Estimated by a model fitted to DFT

We ran ML-estimated r2SCAN+rVV10 on cubic YSe (100) deposited on tetragonal InGaP2 (112) [zincblende (110)] (remark: this method failed a lab check: work of separation) and found that its ideal work of separation (W_sep) is 1.19 J/m^2. When hexagonal VB2 (10-11) deposited on cubic LaMg (110) is calculated with ML-estimated r2SCAN+rVV10, the ideal work of separation (W_sep) is 2.7 J/m^2. We ran ML-estimated r2SCAN+rVV10 on trigonal Ag2F (01-11) deposited on orthorhombic YCuS2 (100) (remark: this method failed a lab check: work of separation) and found that its ideal work of separation (W_sep) is 1.76 J/m^2. We ran ML-estimated r2SCAN+rVV10 on Pm-3m RuAl(100) on P6/mmm NbB2(10-11) and found that its ideal work of separation (W_sep) is 5.05 J/m^2. When half-Heusler YPtSb (110) deposited on cubic CeO2 (110) is calculated with ML-estimated r2SCAN+rVV10, the ideal work of separation (W_sep) is 1.5 J/m^2. We ran ML-estimated r2SCAN+rVV10 on trigonal Ti2O (01-11) deposited on antiperovskite Sr3BiN (110) (remark: this method failed a lab check: work of separation) and found that its ideal work of separation (W_sep) is 0.92 J/m^2. We ran ML-estimated r2SCAN+rVV10 on Pm-3m PrHg(111) on P63/mmc Zr(10-10) and found that its ideal work of separation (W_sep) is 2.43 J/m^2. We ran ML-estimated r2SCAN+rVV10 on Pm-3m VTc(100) on P63/mmc Hf2S(10-12) and found that its ideal work of separation (W_sep) is 4.27 J/m^2. When Pnma PtGe(001) on Ibam SiSe2(010) is calculated with ML-estimated r2SCAN+rVV10 (remark: this method failed a lab check: work of separation), the ideal work of separation (W_sep) is 0.35 J/m^2. When rhombohedral B6P (0001) deposited on trigonal MgO2H2 (0001) is calculated with ML-estimated r2SCAN+rVV10, the ideal work of separation (W_sep) is 0.34 J/m^2. We ran ML-estimated r2SCAN+rVV10 on monoclinic CoGe (001) deposited on zinc-blende ZnTe (110) (remark: this method failed a lab check: work of separation) and found that its ideal work of separation (W_sep) is 1.42 J/m^2. We ran ML-estimated r2SCAN+rVV10 on orthorhombic Hf3AlN (001) deposited on hexagonal Sc2O2S (0001) (remark: this method failed a lab check: work of separation) and found that its ideal work of separation (W_sep) is 1.76 J/m^2. When CaZrO3 (001) covered by Ce (111) is calculated with ML-estimated r2SCAN+rVV10 (remark: this method failed a lab check: a work of adhesion's change between two substrates), the separation work is 1.64 J/m^2. We ran ML-estimated r2SCAN+rVV10 on fcc Rh (100) deposited on orthorhombic YF3 (010) (remark: this method failed a lab check: work of separation) and found that its ideal work of separation (W_sep) is 0.52 J/m^2. When trigonal Ag2F (01-11) deposited on fcc Pt (111) is calculated with ML-estimated r2SCAN+rVV10, the ideal work of separation (W_sep) is 2.15 J/m^2. When tetragonal Mo2B (101) deposited on 1T-PtTe2 (0001) is calculated with ML-estimated r2SCAN+rVV10, the ideal work of separation (W_sep) is 2.15 J/m^2.